ML-HSE predicts that orthorhombic Ni5PdAu8 in Imma, #74 has an estimated band gap of 0.00 eV. ML-HSEsol gives tetragonal Ho2Te3 in P-42_1c, #114 (remark: 4f levels left out) an estimated band gap of 0.81 eV. ML-HSE predicts that cubic ScV2F4 in F-43m, #216 has an estimated band gap of 0.66 eV. ML-HSE gives spinel Tm2CdS4 (remark: 4f levels left out) an estimated band gap of 2.16 eV. ML-HSE gives monoclinic O4H3N3 in Pc, #7 an estimated band gap of 4.10 eV. ML-HSE predicts that CsLiLu2O4 in R3m has an estimated band gap of 4.72 eV. ML-HSE predicts that triclinic C8H10Br3PTi in P-1, #2 has an estimated band gap of 2.95 eV. ML-HSE gives Y21In3Bi8O48 in I4mm an estimated band gap of 2.19 eV. ML-HSE gives orthorhombic Ce2EuScS5 in Cmc2_1, #36 an estimated band gap of 0.33 eV. ML-HSE predicts that CsSiIr3PtSe8 in I-4m2 has an estimated band gap of 1.42 eV. ML-HSE predicts that rhombohedral Ba3Tc2O9 in R-3m, #166 has an estimated band gap of 0.91 eV. ML-HSE gives NaLiYCl5 in C2/c an estimated band gap of 6.31 eV.